compound, symmetry, method, mean electron effective mass [m_e]
NH3BH3 (ammonia borane), "Cmc21, orthorhombic", ML-r2SCAN+rVV10, 0.86
TlV5Sb2Te12, P-1, ML-r²SCAN, 2.65
Rb2ZnF5, "P4/mmm, tetragonal", ML-r2SCAN+U, 4.9
CuAuSiSe3, "Cc, monoclinic", ML-r2SCAN+rVV10, 0.37
CaHfV2O8, "I-4m2, tetragonal", "ML-r2SCAN+rVV10, without spin-orbit coupling, over all directions", 1.00
Rb8HfIn4Tc3Br24, "Fm-3m, cubic", ML-r2SCAN+rVV10, 3.9
Ca2GdInS5, "Cmc21, orthorhombic", ML-r²SCAN, 0.55
YTiO3, "Pca21, orthorhombic", ML-r2SCAN+U, 3.9
Cs4HBr2Cl, P2/m, ML-r2SCAN+rVV10, 0.71
Fr2AgInF6, "Fm-3m, cubic", ML-r²SCAN, 0.41
Cs2MnTe2, "Ibam, orthorhombic", ML-r2SCAN+rVV10, 1.68
Sr2InGaO5, "Fmmm, orthorhombic", ML-r²SCAN, 0.34